Rough figures, taken from calculations and perturbed at random

HfZrO4 [Pc], Y on Zr's site next to a vacancy of O, an ordered alloy by approximate HSE06 -> complex binding energy for (Y_Zr-V_O)^{2+} from Y_Zr^{0} + V_O^{2+} (isolated defects minus complex) 0.6 eV
beta-Ga2O3 [C2/m, No. 12], Al-Ge pair (Al_Ga–Ge_Ga) by approximate HSE06 -> complex binding energy for (Al_Ga-Ge_Ga)^{1+} from Al_Ga^{0} + Ge_Ga^{1+} (isolated defects minus complex) -0.08 eV
diamond cubic Si [Fd-3m, No. 227], Al-Si pair (Al_Si–Si_i) by approximate HSE06 (remark: Al_Si–Si_i(+1) has rearranged away from the named sites) -> complex binding energy for neutral defects (isolated defects minus complex) 1.75 eV
corundum (Al2O3), C-Hf pair (C_O–Hf_Al) by approximate HSE06 -> complex binding energy for (C_O-Hf_Al)^{1-} from C_O^{2-} + Hf_Al^{1+} (isolated defects minus complex) 1.88 eV
monoclinic HfO2, N-Sr pair (N_O–Sr_Hf) by approximate HSE06 (remark: N_O–Sr_Hf(0) has rearranged away from the named sites; the host may rearrange around N_O–Sr_Hf(0); the host may rearrange around Sr_Hf(0)) -> complex binding energy for neutral defects (isolated defects minus complex) 2.27 eV
monoclinic ZrO2 [P21/c, No. 14], Al-vacancy pair (Al_Zr–V_O) by approximate HSE06 -> complex binding energy for (Al_Zr-V_O)^{0} from Al_Zr^{1-} + V_O^{1+} (isolated defects minus complex) 0.8 eV
hexagonal GaN, F-Sn pair (F_N–Sn_Ga) by approximate HSE06 -> complex binding energy for E_F at the CBM (isolated defects minus complex) 1.58 eV
α-quartz SiO2, C-Zr pair (C_O–Zr_Si) by approximate HSE06 -> complex binding energy for (C_O-Zr_Si)^{0} from C_O^{0} + Zr_Si^{0} (isolated defects minus complex) -0.29 eV
zinc-blende SiGe [F-43m, No. 216], vacancy-H pair (V_Ge–H_i), long-range-ordered alloy by approximate HSE06 (remark: v_Ge–H_i(-2) can rearrange into a lower defect; v_Ge(-1) can rearrange into a lower defect) -> complex binding energy for (V_Ge-H_i)^{2-} from V_Ge^{1-} + H_i^{1-} (isolated defects minus complex) 1.59 eV
rutile TiO2 [P42/mnm], Al on Ti's site next to Nb on Ti's site by approximate HSE06 (remark: sensitive to the host's soft mode) -> complex binding energy for Fermi level at the host's own trapped hole's level (isolated defects minus complex) -0.08 eV
wurtzite AlN [P63mc, No. 186], Y-vacancy pair (Y_Al–V_N) by approximate HSE06 -> complex binding energy for (Y_Al-V_N)^{1-} from Y_Al^{0} + V_N^{1-} (isolated defects minus complex) 1.99 eV
molybdenite (MoS2) [P63/mmc, No. 194], N-H pair (N_S–H_i) by approximate HSE06 -> complex binding energy for E_F at midgap (isolated defects minus complex) 3.01 eV
calcium fluoride CaF2 [Fm-3m, No. 225], fluorine divacancy (V_F–V_F) by approximate HSE06 -> complex binding energy for (V_F-V_F)^{2+} from V_F^{1+} + V_F^{1+} (isolated defects minus complex) -0.82 eV
C [Fd-3m, No. 227], Sn-H pair (Sn_C–H_i) by approximate HSE06 -> complex binding energy for (Sn_C-H_i)^{1-} from Sn_C^{0} + H_i^{1-} (isolated defects minus complex) -0.27 eV
cubic GaAs, Si-Te pair (Si_As–Te_As) by approximate HSE06 -> complex binding energy for neutral defects (isolated defects minus complex) 1.26 eV
h-BN [P63/mmc, No. 194], C-C pair (C_N–C_N) by approximate HSE06 -> complex binding energy for E_F at the VBM (isolated defects minus complex) 0.3 eV
cubic In2O3, Ga-H pair (Ga_In–H_i) by approximate HSE06 -> complex binding energy for (Ga_In-H_i)^{1+} from Ga_In^{0} + H_i^{1+} (isolated defects minus complex) 0.51 eV
diamond-cubic Ge [Fd-3m, No. 227], Sb-Sb pair (Sb_Ge–Sb_Ge) by approximate HSE06 -> complex binding energy for neutral defects (isolated defects minus complex) -0.57 eV
beta-SiC, C-vacancy pair (C_Si–V_Si) by approximate HSE06 (remark: C_Si–v_Si can rearrange into a lower defect; v_Si can rearrange into a lower defect) -> complex binding energy for (C_Si-V_Si)^{0} from C_Si^{0} + V_Si^{0} (isolated defects minus complex) 0.72 eV
MgO [Fm-3m], F on O's site next to F on O's site by approximate HSE06 -> complex binding energy for neutral defects (isolated defects minus complex) 0.86 eV